Values estimated by a neural network (not simulated directly):

| Formula | Symmetry | Method | Hole effective mass mp* [m_e] |
|---|---|---|---|
| Pt₃Zr₃Sb₄ | I4̄3d, No. 220 | ML-r²SCAN | 1.73 |
| BiBa₄S₂Br | I4/mmm, No. 139 | ML-r²SCAN+rVV10 | 0.41 |
| TiTlBr₂F | P4/mmm, No. 123 | ML-r²SCAN+U | 5.0 |
| ordered Sb₂Te₀.₅Se₂.₅ | P2/m, No. 10 | ML-r²SCAN+rVV10 | 0.277 |
| Bi₂Sr₄Se | I4̄2d, No. 122 | ML-r²SCAN+rVV10 | 0.50 |
| SnSr₂Te₄ | P2₁/m, No. 11 | ML-r²SCAN+rVV10 | 0.47 |
| Ti₂(C₂O₄)(HPO₄)₂·4H₂O | P2₁/c, No. 14 | ML-r²SCAN+U+rVV10 | 9.2 |
| TaAlRa₂O₆ | I4/m, No. 87 | ML-r²SCAN | 2.03 |
| Cs4La3BiS8 | R-3m | ML-r²SCAN+rVV10 | 1.45 |
| Au₂MgF₈ | Pnnm, No. 58 | ML-r²SCAN | 5.5 |
| BiTmSr₂O₆ | P4, No. 75 | ML-r²SCAN | 3.4 |
| IrCdBa₃O₆ | R3̄c, No. 167 | ML-r²SCAN | 3.13 |